At the ML-r2SCAN meta-GGA level, Mg6ZnIn (space group P-6m2) shows a bulk modulus B of 45.6 GPa.
At the ML-r²SCAN+rVV10 with HSE06 band edges level, TmTl(100) [Pm-3m]/AlInAs2(100) [P-4m2] [zincblende (110)] (remark: this method failed a lab check; 4f levels left out) shows an electron barrier height of 0.51 eV.
At the ML-r²SCAN+rVV10 level, monolayer ZrSe2 on VTe2 shows an unrelaxed work of separation W_sep of 0.28 J m⁻².
At the ML-HSE06 + SOC level, the indium arsenide/In0.9375Ga0.0625As0.8125P0.1875 heterojunction on a (001) InAs substrate (remark: this method failed a lab check) shows a valence band offset (InAs relative to In0.9375Ga0.0625As0.8125P0.1875) of 0.03 eV.
At the ML-r²SCAN+rVV10 level, Sc2NbIn (space group Cmcm) shows a bulk modulus B of 89 GPa.
According to ML-r²SCAN+rVV10 with HSE06 band edges, Si on Ge's site in Ag2CdGeTeSe3 (space group Cm) (in the growth that favours it most) (remark: further charges may be stable) has a formation energy ΔE_f with the Fermi level at the center of the bandgap of 0.11 eV.
According to ML-r²SCAN+rVV10, Mg3AlN (space group Pm-3m) has a predicted bandgap of 0.00 eV.
At the ML-r²SCAN+rVV10 level, cobalt disilicide (111) [Fm-3m] on lithium niobite (0001) [P63/mmc] (remark: this method failed a lab check) shows an ideal work of separation of 0.91 J m⁻².